monoclinic Mg2VCl8 (No. 15) | ML-r2SCAN+U+rVV10 | electron band mass: 7.0 m_e
CsGeBr3 (R3m) | ML-r2SCAN+rVV10 | electron band mass: 0.29 m_e
orthorhombic Ca5Pb3Zr8O24 (No. 26) | ML-r2SCAN | electron band mass: 1.31 m_e
monoclinic Ba2SiS8O28 (No. 14) | ML-r2SCAN | electron band mass: 0.74 m_e
Ba2Sr(O2)3 (I4/mmm) | ML-r2SCAN+rVV10 | electron band mass: 0.70 m_e
orthorhombic Ba3AlAs3 (No. 62) | ML-r2SCAN | electron band mass: 0.52 m_e
Na2MnSnO4 (I-4m2) | ML-r2SCAN+U | electron band mass: 0.33 m_e
Sr3MgTiO6 (R-3c) | ML-HSE06 | electron band mass: 2.9 m_e
monoclinic Ba2Al(BO3)2Cl (No. 11) | ML-r2SCAN | electron band mass: 0.65 m_e
monoclinic SrY4SnO9 (No. 5) | ML-r2SCAN | electron band mass: 0.54 m_e
orthorhombic BaTm2S4 (No. 62) | ML-r2SCAN+rVV10 | electron band mass: 0.49 m_e
Ba2Zr(PtO4)2 (P-3) | ML-r2SCAN | electron band mass: 4.1 m_e
orthorhombic SrGeHfO5 (No. 19), carriers: electrons | ML-HSE06 with spin-orbit coupling where it matters, over all directions | electron band mass: 0.48 m_e
Cr5IrSi3O15 (P-1) | ML-HSE06 with spin-orbit coupling where it matters, over all directions | electron band mass: 6.5 m_e
monoclinic Li3ScCr3Se3I9 (No. 4) | ML-r2SCAN+rVV10 | electron band mass: 3.2 m_e
CaAl12Si4O27 (P-3) | ML-r2SCAN | electron band mass: 0.46 m_e
tetragonal SrCuSn3O8 (No. 99) | ML-r2SCAN | electron band mass: 1.70 m_e
rhombohedral ordered KI0.25Cl0.75 (No. 160) | ML-r2SCAN+rVV10 | electron band mass: 0.45 m_e
monoclinic CaCoTeO5 (No. 15) | ML-r2SCAN+U | electron band mass: 0.48 m_e
K2Na4Al3Cd3O12 (P2/m) | ML-r2SCAN+U | electron band mass: 4.3 m_e
monoclinic C10H8Cl12O2Ni2 (No. 9) | ML-r2SCAN+rVV10 | electron band mass: 17.4 m_e
triclinic C7H5BrCl2O2 (No. 2) | ML-r2SCAN+rVV10 | electron band mass: 5.4 m_e
monoclinic CsLiPbS2 (No. 12) | ML-r2SCAN+rVV10 | electron band mass: 0.51 m_e
Fischer's salt (K3Co(NO2)6) | ML-r2SCAN+U | electron band mass: 7.1 m_e
rhombohedral YInTeSe (No. 160) | ML-r2SCAN+rVV10 | electron band mass: 0.73 m_e
triclinic NaLiCaGeI2Cl4 (No. 2) | ML-r2SCAN+rVV10 | electron band mass: 0.86 m_e
tetragonal Gd2WO6 (No. 121) | ML-r2SCAN | electron band mass: 3.3 m_e
C10H9BrClNO2 (P21) | ML-r2SCAN+rVV10 | electron band mass: 6.5 m_e
monoclinic TlSrLuBr6 (No. 5) | ML-r2SCAN+rVV10 | electron band mass: 1.52 m_e
triclinic Ra2MnTaO6 (No. 2) | ML-r2SCAN+U | electron band mass: 1.06 m_e
Ba8Hf3Sb4O24 (Pm-3m) | ML-r2SCAN | electron band mass: 0.44 m_e
orthorhombic C4H8ClLiO2 (No. 19) | ML-r2SCAN+rVV10 | electron band mass: 2.8 m_e